compound & method & remark & result \\
\hline
GaSb–Ga$_{0.0625}$In$_{0.9375}$P heterointerface on InP(001) & ML-HSE06+SOC & this method failed a lab check & CBO (In$_{0.9375}$Ga$_{0.0625}$P relative to GaSb) -0.5 eV \\
AlAs–In$_{0.25}$Al$_{0.75}$As$_{0.75}$P$_{0.25}$ heterointerface on Al$_{0.0625}$Ga$_{0.9375}$As$_{0.625}$Sb$_{0.375}$(001) & ML-HSE06+SOC & this method failed a lab check & CBO (In$_{0.25}$Al$_{0.75}$As$_{0.75}$P$_{0.25}$ relative to AlAs) 0.1 eV \\
GaAs–In$_{0.5625}$Al$_{0.3125}$Ga$_{0.125}$P heterointerface on ZnSe(001) & ML-HSE06+SOC & this method failed a lab check & CBO (In$_{0.5625}$Al$_{0.3125}$Ga$_{0.125}$P relative to GaAs) 0.3 eV \\
Ga$_{0.75}$In$_{0.25}$P–Mg$_{0.375}$Zn$_{0.625}$S heterointerface on AlP(001) & ML-HSE06+SOC & this method failed a lab check & CBO (Zn$_{0.625}$Mg$_{0.375}$S relative to In$_{0.25}$Ga$_{0.75}$P) 0.0 eV \\
In0.9375Al0.0625As0.6875Sb0.3125/In0.0625Al0.75Ga0.1875Sb on InAs(001) & ML-HSE06+SOC & this method failed a lab check & CBO (In$_{0.0625}$Al$_{0.75}$Ga$_{0.1875}$Sb relative to In$_{0.9375}$Al$_{0.0625}$As$_{0.6875}$Sb$_{0.3125}$) 1.2 eV \\
Al0.5Ga0.5As0.9375P0.0625/Al0.875Ga0.125P on Al0.4375Ga0.5625As(001) & ML-HSE06+SOC & this method failed a lab check & CBO (Al$_{0.875}$Ga$_{0.125}$P relative to Al$_{0.5}$Ga$_{0.5}$As$_{0.9375}$P$_{0.0625}$) -0.6 eV \\
In$_{0.25}$Al$_{0.0625}$Ga$_{0.6875}$Sb–InP$_{0.875}$As$_{0.125}$ heterointerface on GaSb(001) & ML-HSE06+SOC & this method failed a lab check & CBO (InAs$_{0.125}$P$_{0.875}$ relative to In$_{0.25}$Al$_{0.0625}$Ga$_{0.6875}$Sb) -0.5 eV \\
Ga$_{0.75}$Al$_{0.25}$As–AlAs heterointerface on GaAs(001) & ML-HSE06+SOC & this method failed a lab check & CBO (AlAs relative to Al$_{0.25}$Ga$_{0.75}$As) -0.1 eV \\
AlAs0.1875P0.8125/Al0.75Ga0.25As0.125P0.875 on InAs(001) & ML-HSE06+SOC & this method failed a lab check & CBO (Al$_{0.75}$Ga$_{0.25}$As$_{0.125}$P$_{0.875}$ relative to AlAs$_{0.1875}$P$_{0.8125}$) 0.0 eV \\
GaAs–In$_{0.5}$Al$_{0.0625}$Ga$_{0.4375}$As heterointerface on InP(001) & ML-HSE06+SOC & this method failed a lab check & CBO (In$_{0.5}$Al$_{0.0625}$Ga$_{0.4375}$As relative to GaAs) -0.2 eV \\
In$_{0.25}$Ga$_{0.75}$As$_{0.6875}$Sb$_{0.3125}$–AlSb heterointerface on InAs$_{0.6875}$P$_{0.3125}$(001) & ML-HSE06+SOC & this method failed a lab check & CBO (AlSb relative to In$_{0.25}$Ga$_{0.75}$As$_{0.6875}$Sb$_{0.3125}$) 0.9 eV \\
In0.0625Ga0.9375As/GaAs0.9375P0.0625 on GaP(001) & ML-HSE06+SOC & this method failed a lab check & CBO (GaAs$_{0.9375}$P$_{0.0625}$ relative to In$_{0.0625}$Ga$_{0.9375}$As) 0.1 eV \\
Ga$_{0.8125}$In$_{0.1875}$As–Al$_{0.75}$In$_{0.25}$P heterointerface on InP(110) & ML-HSE06+SOC & this method failed a lab check & CBO (In$_{0.25}$Al$_{0.75}$P relative to In$_{0.1875}$Ga$_{0.8125}$As) 0.5 eV \\
In$_{0.5625}$Ga$_{0.4375}$As$_{0.125}$P$_{0.875}$–Hg$_{0.5}$Zn$_{0.25}$Cd$_{0.25}$S$_{0.1875}$Se$_{0.8125}$ heterointerface on In$_{0.75}$Al$_{0.25}$As(001) & ML-HSE06+SOC & this method failed a lab check & CBO (Hg$_{0.5}$Zn$_{0.25}$Cd$_{0.25}$S$_{0.1875}$Se$_{0.8125}$ relative to In$_{0.5625}$Ga$_{0.4375}$As$_{0.125}$P$_{0.875}$) -0.7 eV \\
InAs–In$_{0.75}$Ga$_{0.25}$As$_{0.4375}$Sb$_{0.5625}$ heterointerface on InP$_{0.5}$Sb$_{0.5}$(110) & ML-HSE06+SOC & this method failed a lab check & CBO (In$_{0.75}$Ga$_{0.25}$As$_{0.4375}$Sb$_{0.5625}$ relative to InAs) 0.4 eV \\
In$_{0.1875}$Al$_{0.625}$Ga$_{0.1875}$N–In$_{0.1875}$Al$_{0.5625}$Ga$_{0.25}$N heterointerface on ZnO(0001) & ML-HSE06+SOC & this method failed a lab check & CBO (In$_{0.1875}$Al$_{0.5625}$Ga$_{0.25}$N relative to In$_{0.1875}$Al$_{0.625}$Ga$_{0.1875}$N) -0.1 eV \\
GaSb–MgTe$_{0.5}$Se$_{0.5}$ heterointerface on InP(110) & ML-HSE06+SOC & this method failed a lab check & CBO (MgSe$_{0.5}$Te$_{0.5}$ relative to GaSb) 0.3 eV \\
Cd0.8125Mg0.1875S0.125Te0.875/Hg0.0625Cd0.4375Mg0.5Te on Zn0.0625Mg0.9375Te(001) & ML-HSE06+SOC & this method failed a lab check & CBO (Hg$_{0.0625}$Cd$_{0.4375}$Mg$_{0.5}$Te relative to Cd$_{0.8125}$Mg$_{0.1875}$S$_{0.125}$Te$_{0.875}$) 0.4 eV \\
AlSb$_{0.625}$As$_{0.375}$–Ga$_{0.0625}$In$_{0.9375}$As heterointerface on GaSb(001) & ML-HSE06+SOC & this method failed a lab check & CBO (In$_{0.9375}$Ga$_{0.0625}$As relative to AlAs$_{0.375}$Sb$_{0.625}$) -1.1 eV \\
GaSb$_{0.5}$As$_{0.5}$–Al$_{0.125}$In$_{0.875}$Sb heterointerface on GaSb(001) & ML-HSE06+SOC & this method failed a lab check & CBO (In$_{0.875}$Al$_{0.125}$Sb relative to GaAs$_{0.5}$Sb$_{0.5}$) 0.4 eV \\
InAs–MgTe$_{0.5}$S$_{0.5}$ heterointerface on GaSb(001) & ML-HSE06+SOC & this method failed a lab check & CBO (MgS$_{0.5}$Te$_{0.5}$ relative to InAs) 1.6 eV \\
GaSb$_{0.4375}$As$_{0.5625}$–MgS heterointerface on Al$_{0.75}$Ga$_{0.25}$As(110) & ML-HSE06+SOC & this method failed a lab check & CBO (MgS relative to GaAs$_{0.5625}$Sb$_{0.4375}$) 0.5 eV \\
Al0.875Ga0.125As0.3125Sb0.6875/InP on GaSb(110) & ML-HSE06+SOC & this method failed a lab check & CBO (InP relative to Al$_{0.875}$Ga$_{0.125}$As$_{0.3125}$Sb$_{0.6875}$) -1.0 eV \\
GaAs–In$_{0.6875}$Al$_{0.0625}$Ga$_{0.25}$As$_{0.75}$P$_{0.25}$ heterointerface on InP(001) & ML-HSE06+SOC & this method failed a lab check & CBO (In$_{0.6875}$Al$_{0.0625}$Ga$_{0.25}$As$_{0.75}$P$_{0.25}$ relative to GaAs) -0.1 eV \\